CoSn₂ on AlN(0001) by ML-r2SCAN with HSE06 band edges (remark: this method failed a lab check) => electron barrier 1.98 eV
trigonal GeO₂(101̄0) grown on SrSiO₃(101̄) by ML-r2SCAN+rVV10 (remark: this method failed a lab check) => work of separation 1.48 J/m²